{"compound": "(131)-oriented Tl2HgZn2I6 surface", "space_group": "P-1", "method": "ML-r2SCAN+rVV10", "ionization energy [eV]": 6.00}
{"compound": "BSb", "space_group": "P63mc", "system": "(10-10) surface", "method": "ML-r2SCAN", "ionization energy [eV]": 4.58}
{"compound": "K2PtSb2", "space_group": "Cmcm", "system": "(010) surface", "method": "ML-r2SCAN", "ionization energy [eV]": 2.57}
{"compound": "(102)-oriented Sc2P2Se6 surface", "space_group": "P2_1/c", "method": "ML-r2SCAN+rVV10", "ionization energy [eV]": 5.76}
{"compound": "Na2Hg(AsO4)(OH)", "space_group": "P2_1/c", "system": "(100) surface plane", "method": "ML-r2SCAN", "ionization energy [eV]": 6.33}
{"compound": "(010)-oriented KSiON surface", "space_group": "P2_12_12_1", "method": "ML-r2SCAN", "ionization energy [eV]": 2.76}
{"compound": "HgCdSe2", "space_group": "P-4m2", "system": "(001) surface", "method": "ML-r2SCAN+rVV10", "ionization energy [eV]": 5.76}
{"compound": "AgTl2CoF6", "space_group": "Fm-3m", "system": "(111) surface", "method": "ML-r2SCAN", "ionization energy [eV]": 5.57}